Estimates for ideal, clean interfaces

ML-estimated r2SCAN+rVV10 run on rhombohedral Cs2O (0001) deposited on monoclinic HfSe3 (10-1) finished: work of separation W_sep = 0.37 J m⁻²
ML-estimated r2SCAN+rVV10 run on CuPd(110) on WSi2(101) (molybdenum disilicide structure) (remark: this method has passed no lab check, and failed one on pairs that react) finished: work of separation W_sep = 3.88 J m⁻²
ML-estimated r2SCAN+rVV10 run on antifluorite Ir2P (100) deposited on hexagonal Ta4AlC3 (0001) finished: work of separation W_sep = 6.67 J m⁻²
ML-estimated r2SCAN+rVV10 run on ReO3-type UO3 (110) deposited on orthorhombic Ag2SO4 (011) finished: work of separation W_sep = 0.97 J m⁻²
ML-estimated r2SCAN+rVV10 run on tetragonal Ca2ZnN2 (001) deposited on B3 BeTe (100) finished: work of separation W_sep = 1.59 J m⁻²
ML-estimated r2SCAN+rVV10 run on D03 Fe3Si (111) deposited on tetragonal CdSnP2 (110) (remark: this method failed a lab check: work of separation) finished: work of separation W_sep = 2.48 J m⁻²
ML-estimated r2SCAN+rVV10 run on hexagonal CaIn2P2 (0001) deposited on orthorhombic MgTe2O5 (010) finished: work of separation W_sep = 0.94 J m⁻²
ML-estimated r2SCAN+rVV10 run on Pnma NiSi(001) on R-3c IrF3(01-12) (remark: this method failed a lab check: work of separation) finished: work of separation W_sep = 2.49 J m⁻²
ML-estimated r2SCAN+rVV10 run on Pm-3m LaMg(111) on P21 HfZrO4(102) [ferroelectric hafnia (210)] (remark: this method failed a lab check: work of separation) finished: work of separation W_sep = 1.98 J m⁻²
ML-estimated r2SCAN+rVV10 run on tetragonal Y2BiO2 (103) deposited on cubic ThN (100) finished: work of separation W_sep = 1.63 J m⁻²
ML-estimated r2SCAN+rVV10 run on cubic Cu3VS4 (110) deposited on orthorhombic Na2PtO2 (001) finished: work of separation W_sep = 0.95 J m⁻²
ML-estimated r2SCAN+rVV10 run on P63/mmc K3Sb(0001) on P63mc InN(0001)A finished: work of separation W_sep = 1.04 J m⁻²
ML-estimated r2SCAN+rVV10 run on tetragonal MnIr (101) deposited on cubic Fe4N (100) finished: work of separation W_sep = 4.4 J m⁻²
ML-estimated r2SCAN+rVV10 run on tetragonal Ta2Si (101) deposited on cubic Mo3Si (100) finished: work of separation W_sep = 4.99 J m⁻²
ML-estimated r2SCAN+rVV10 run on CaF2-type NiSi2 (111) deposited on trigonal Er2O2Se (0001) (remark: this method failed a lab check: work of separation) finished: work of separation W_sep = 2.06 J m⁻²
ML-estimated r2SCAN+rVV10 run on W (110)/O-ended delafossite-type PtCoO2 (0001) (remark: this method has passed no lab check, and failed one on pairs that react) finished: work of separation W_sep = 4.21 J m⁻²
ML-estimated r2SCAN+rVV10 run on cubic YPt3 (100) deposited on D0a Cu3Al (021) finished: work of separation W_sep = 3.76 J m⁻²
ML-estimated r2SCAN+rVV10 run on Pnnm RuSb2(110) on P42/nmc HfO2(100) finished: work of separation W_sep = 0.7 J m⁻²
ML-estimated r2SCAN+rVV10 run on orthorhombic CaBr2 (100) deposited on cubic SrZrO3 (100) finished: work of separation W_sep = 0.31 J m⁻²
ML-estimated r2SCAN+rVV10 run on orthorhombic RuB2 (100) deposited on rutile-type RuO2 (101) finished: work of separation W_sep = 3.42 J m⁻²
ML-estimated r2SCAN+rVV10 run on tetragonal Hf2Si (001) deposited on SiO2 (100) (P41212) (remark: this method failed a lab check: work of separation) finished: work of separation W_sep = 3.09 J m⁻²
ML-estimated r2SCAN+rVV10 run on Pmmn Cu3Ge(001) on Pm-3m YPd3(111) finished: work of separation W_sep = 2.77 J m⁻²
ML-estimated r2SCAN+rVV10 run on tetragonal WB (112) deposited on tetragonal Ni3P (100) finished: work of separation W_sep = 4.56 J m⁻²
ML-estimated r2SCAN+rVV10 run on tetragonal InGaP2 (112) [zincblende (110)] deposited on C54 RuAl2 (111) finished: work of separation W_sep = 1.72 J m⁻²